Hf-Al-Ir compound Hf₄Al₆Ir₃ in R3̄m | ML-r2SCAN | minimum unscreened ħω_p over polarizations 2.55 eV